Estimates, from a fitted model

For each compound: ML-estimated band gap [eV]; ML-estimated formation enthalpy [eV atom⁻¹]; ML-estimated bulk modulus [GPa]; ML-estimated volume per atom [Å³]
Rb2WI6 is 0.99 -0.85 12.6 40.2
NaCl0.29Br0.71 is 7.09 -1.94 22.1 25.5
CdRb2(PS3)2 is 3.21 -0.89 19.3 26.5
Mg0.6Sn0.4O is 2.71 -2.33 63 13.97
RbCaHf0.85Ti0.15F7 is 6.72 -3.85 42.2 15.57
BiI0.19Br0.81 is 0.25 -0.47 20.1 35.0
Zn0.67Cd0.33Se is 2.26 -0.81 60 24.4
Dy(GaS2)3 is 2.77 -1.29 54 21.5
Lu0.62Dy0.38VO4 is 3.63 -3.15 138 13.14
Ba(BiS2)2 is 1.32 -0.92 31.0 27.3
Li2.9Ba6Sn4.1S16 is 2.63 -1.55 36.0 25.8
La2BiBrO4 is 2.74 -2.83 71 18.46
Sr2TaGaCl6O27 is 5.00 -0.83 27.9 14.35
FeMgAlO4 is 2.51 -2.75 178 10.06
Yb2CoS3.69Se0.31 is 1.51 -1.66 73 21.0
InP0.98Bi0.02 is 1.25 -0.34 68 25.5